Estimates, from a fitted model

For each compound: ML-estimated ΔH_f [eV per atom]; ML-estimated room-temperature thermal conductivity [W/m·K]
Ge3Ni = -0.15 28.7
Cs3IO = -1.48 0.498
Sm2Co2O5 = -2.66 2.37
Yb6Mn2PbO13 = -3.11 2.23
NbAl2 = -0.40 25.7
Tm2PSe = -1.95 23.1
SmH3 = -0.61 5.3
Sm0.8Fe0.2CoO2.982 = -2.43 3.78
Be2Pb2S2N2O9 = -1.55 1.70
Li15.9274Sc0.4926Si4 = -0.26 1.73
MnNiAu2F12 = -1.65 1.43
NaClF4 = -1.46 1.08
BiNb3O9 = -2.52 1.48
Mo1.35Pt0.65 [#51] = -0.19 21.1
CuP3 = -0.16 6.4
La3Tm6NbO16 = -3.77 1.66